Formula	Method	Remark	Result
Pt(111) [Fm-3m] contact to KZnH3(100) [Pm-3m]	ML-r2SCAN+rVV10 with HSE06 band edges	this method failed a lab check	electron Schottky barrier 0.90 eV
glassy Ge0.17As0.12Se0.71	ML-r2SCAN+rVV10	a learned potential made the glass	ΔEf -0.10 eV per atom